Output of a DFT surrogate for possibly hypothetical materials (not calculations):

## Rh(001) in contact with B-terminated aluminium diboride-type ZrB2(0001)
ML-r2SCAN+rVV10 results
remark: this method failed a lab check
work of separation: 5.79 J/m²